Machine-learning estimates for possibly hypothetical materials

an ML model of a dielectric-dependent hybrid + spin-orbit coupling run on PbTiO₃/PbHfO₃ interface, (001) orientation, at the in-plane lattice constant of LaInO₃ (remark: this method failed a lab check) finished: conduction band lineup (PbHfO₃ measured from PbTiO₃) = 0.9 eV
an ML model of a dielectric-dependent hybrid + spin-orbit coupling run on SrSnO3/BiInO3 on BiInO3(001) (remark: this method failed a lab check) finished: conduction band lineup (BiInO₃ measured from SrSnO₃) = 0.6 eV
an ML model of a dielectric-dependent hybrid + spin-orbit coupling run on β-AlGaO₃/β-Al₀.₅In₀.₂₅Ga₁.₂₅O₃ interface, (010) orientation, at the in-plane lattice constant of β-Al₀.₅In₀.₅GaO₃ (remark: this method failed a lab check) finished: conduction band lineup (β-Al₀.₅In₀.₂₅Ga₁.₂₅O₃ measured from β-AlGaO₃) = -0.7 eV
an ML model of a dielectric-dependent hybrid + spin-orbit coupling run on β-Y₂O₃/β-(AlₓGa₁₋ₓ)₂O₃ (x = 0.125) interface, (001) orientation, at the in-plane lattice constant of β-Ga₂O₃ (remark: this method failed a lab check) finished: conduction band lineup (β-Al₀.₂₅Ga₁.₇₅O₃ measured from β-Y₂O₃) = -1.7 eV
an ML model of a dielectric-dependent hybrid + spin-orbit coupling run on β-(InₓGa₁₋ₓ)₂O₃ (x = 0.25)/β-Ga₂O₃ interface, (010) orientation, at the in-plane lattice constant of β-Y₂O₃ (remark: this method failed a lab check) finished: conduction band lineup (β-Ga₂O₃ measured from β-In₀.₅Ga₁.₅O₃) = 0.4 eV
an ML model of a dielectric-dependent hybrid + spin-orbit coupling run on K0.5Na0.5Ta0.5Sb0.5O3/Ca0.5Pb0.5ZrO3 on PbHfO3(001) (remark: this method failed a lab check) finished: conduction band lineup (Ca₀.₅Pb₀.₅ZrO₃ measured from K₀.₅Na₀.₅Ta₀.₅Sb₀.₅O₃) = 1.0 eV
an ML model of a dielectric-dependent hybrid + spin-orbit coupling run on SrZrₓHf₁₋ₓO₃ (x = 0.25)/K₀.₅Na₀.₅Ta₀.₂₅Nb₀.₇₅O₃ interface, (001) orientation, at the in-plane lattice constant of BaZr₀.₂₅Ge₀.₇₅O₃ (remark: this method failed a lab check) finished: conduction band lineup (K₀.₅Na₀.₅Ta₀.₂₅Nb₀.₇₅O₃ measured from SrZr₀.₂₅Hf₀.₇₅O₃) = -2.7 eV
an ML model of a dielectric-dependent hybrid + spin-orbit coupling run on CaₓPb₁₋ₓSnO₃ (x = 0.5)/LaAlₓGa₁₋ₓO₃ (x = 0.25) interface, (001) orientation, at the in-plane lattice constant of KNbO₃ (remark: this method failed a lab check) finished: conduction band lineup (LaAl₀.₂₅Ga₀.₇₅O₃ measured from Ca₀.₅Pb₀.₅SnO₃) = 1.5 eV
an ML model of a dielectric-dependent hybrid + spin-orbit coupling run on NaTaₓSb₁₋ₓO₃ (x = 0.25)/KTaₓNb₁₋ₓO₃ (x = 0.25) interface, (001) orientation, at the in-plane lattice constant of SrTiO₃ (remark: this method failed a lab check) finished: conduction band lineup (KTa₀.₂₅Nb₀.₇₅O₃ measured from NaTa₀.₂₅Sb₀.₇₅O₃) = -0.7 eV
an ML model of a dielectric-dependent hybrid + spin-orbit coupling run on KTaₓNb₁₋ₓO₃ (x = 0.5)/BaₓSr₁₋ₓZrO₃ (x = 0.5) interface, (001) orientation, at the in-plane lattice constant of LaScO₃ (remark: this method failed a lab check) finished: conduction band lineup (Ba₀.₅Sr₀.₅ZrO₃ measured from KTa₀.₅Nb₀.₅O₃) = 1.9 eV
an ML model of a dielectric-dependent hybrid + spin-orbit coupling run on KₓAg₁₋ₓTaO₃ (x = 0.5)/SrZrO₃ interface, (001) orientation, at the in-plane lattice constant of KTaO₃ (remark: this method failed a lab check) finished: conduction band lineup (SrZrO₃ measured from K₀.₅Ag₀.₅TaO₃) = 1.8 eV
an ML model of a dielectric-dependent hybrid + spin-orbit coupling run on PbZrₓTi₁₋ₓO₃ (x = 0.75)/KNbO₃ interface, (001) orientation, at the in-plane lattice constant of LaScO₃ (remark: this method failed a lab check) finished: conduction band lineup (KNbO₃ measured from PbZr₀.₇₅Ti₀.₂₅O₃) = -1.1 eV